# Properties predicted by machine learning for possibly hypothetical materials

## BiSr₃P (space group P2₁/c), T = 300 K
ML-r2SCAN+rVV10 results
lattice thermal conductivity κ_pure of isotopically pure material: 0.95 W m-1 K-1

## InAg₃Mg₂Sc₃ (space group Amm2)
ML-r²SCAN results
estimated band gap Eg: 0.00 eV

## Ti₂SiB (space group P6₃/mmc)
ML-r²SCAN results
estimated band gap Eg: 0.00 eV

## CsPr2TlSe4 (space group P2/m)
ML-r2SCAN+rVV10 results
remark: without LO-TO splitting
ω_max(Γ): 172 1/cm

## a-As₁₀Ge₁₃Se₇₇
ML-r2SCAN with HSE06's shift results
remark: a learned potential made the glass; this method failed a lab check
estimated optical band gap Eg from the Tauc plot: 1.68 eV

## a-Ga₂O₃-SnO₂-Nb₂O₅-SiO₂ (26.5 mol% Ga₂O₃, 16.3 mol% SiO₂ and 9.5 mol% Nb₂O₅, balance SnO₂)
ML-r2SCAN+rVV10 results
remark: a learned potential made the glass
ΔE_form: -2.14 eV/atom

## Ba2LuUCu4Se8 (space group P21/c), (011) surface
ML-r²SCAN results
surface energy σ: 0.42 J/m2

## UCs₂O₄ (space group I4/mmm)
ML-r²SCAN results
K0: 48.1 GPa

## Cr₃Y₂Si₄ (space group P2₁/c)
ML-r²SCAN results
shear modulus μ: 88 GPa

## 1L-MoS₂/NiTe₂ interface
ML-r2SCAN+rVV10 with HSE06 band edges results
remark: this method failed a lab check
ΦBn: 0.54 eV

## Ta₇AsPd₇Ru₁₆Pt(310) (space group I4̄)
ML-r²SCAN results
surface energy σ: 2.56 J/m2

## a-As₄₃Ga₆S₁₀Te₄₁
ML-r2SCAN+D3 results
remark: a learned potential made the glass
energy of formation per atom: 0.02 eV/atom

## Y2VO2 (space group I4/mmm), neutral O vacancy, O-rich
ML-r²SCAN results
formation energy E_f: 6.64 eV

## Nb7AlCrCu32Ag7 (space group Pnma)
ML-r²SCAN results
shear modulus μ: 58 GPa

## LaCa₄Te₂I (space group I4/mmm)
ML-r2SCAN+rVV10 results
heat of formation: -1.27 eV/atom

## AlLaO₃ (space group R3̄c)
ML-r²SCAN results
remark: without LO-TO splitting
ω_max(Γ): 759 1/cm

## FeLi₃F₆(101̄1) (space group R3̄), from the bulk band edges
ML-r²SCAN results
ionization potential: 7.86 eV

## TaN (101̄0) [P6̄2m] on top of Sr₃Ti₂O₇ (001)
ML-r2SCAN+rVV10 with HSE06 band edges results
remark: this method failed a lab check
ΦBn: 0.01 eV

## HfZrAlNi3Pt3 (space group P-3m1)
ML-r²SCAN results
K0: 193 GPa

## ZnNa₂GeO₄ (space group Pmn2₁)
ML-r2SCAN and HSE06 results
high-frequency dielectric constant: 2.75

## Ba₃P₄ (010)/orthorhombic SrZrO₃ (001) heterointerface, fit 3
ML-r2SCAN+rVV10 with HSE06 band edges results
valence band offset ΔEv (positive if lower in SrZrO₃): 3.40 eV

## HfS₃ (space group Cmcm), N_S center, under the most favorable growth conditions for the defect
ML-r2SCAN+rVV10 with HSE06 band edges results
remark: further charges may be stable
defect formation energy at mid-gap: 2.61 eV

## CrTi₁₂Ta₃C₁₀(110) (space group Fmmm)
ML-RPBE results
RPBE-calculated hydrogen adsorption energy ΔE_H*: -1.02 eV

## a-TiO₂-SiO₂-Sc₂O₃-SrO (17 mol% SiO₂, 6.4 mol% Sc₂O₃ and 4.3 mol% SrO, balance TiO₂)
ML-HSE06 results
remark: a learned potential made the glass
estimated electronic band gap taking tail states into account: 4.13 eV